Machine-learning estimates, not calculations

ML-estimated r²SCAN+rVV10 predicts that CoPt(100) on a hexagonal GaN(10-10) substrate (remark: this method failed a lab check: work of separation) has a work per unit area to separate the interface into two free surfaces of 2.12 J/m².
ML-estimated r²SCAN+rVV10 gives P6/mmm ScB2(10-11) on Fm-3m RbCl(100) (remark: this method failed a lab check: work of separation) a work per unit area to separate the interface into two free surfaces of 0.64 J/m².
ML-estimated r²SCAN+rVV10 gives P-3m1 Ta2C(10-10) on P63/mmc Pt2B(10-10) a work per unit area to separate the interface into two free surfaces of 5.46 J/m².
ML-estimated r²SCAN+rVV10 gives LaCuO3(10-14) on a MgF2(100) substrate (remark: this method failed a lab check: work of separation) a work per unit area to separate the interface into two free surfaces of 1.22 J/m².
ML-estimated r²SCAN+rVV10 predicts that tetragonal YSi2(001) on a BaNbO3(100) substrate has a work per unit area to separate the interface into two free surfaces of 2.14 J/m².
ML-estimated r²SCAN+rVV10 gives InBr(010) on a ZnIn2Te4(100) substrate a work per unit area to separate the interface into two free surfaces of 0.29 J/m².
ML-estimated r²SCAN+rVV10 predicts that Pmmn Ag3Sn(001) on I4/mmm TiAl3(101) has a work per unit area to separate the interface into two free surfaces of 2.37 J/m².
ML-estimated r²SCAN+rVV10 predicts that CdCl2(0001) on a BiOCl(001) substrate has a work per unit area to separate the interface into two free surfaces of 0.16 J/m².